Estimated by a model fitted to DFT

According to surrogate r2SCAN+rVV10, P-43m Cu3TaTe4(110) on Fddd Ag2SeO4(011) has an ideal work of separation (W_sep) of 0.73 J m-2. According to surrogate r2SCAN+rVV10, Im-3m Mo(111) on P63/mmc Tc(0001) has an ideal work of separation (W_sep) of 4.69 J m-2.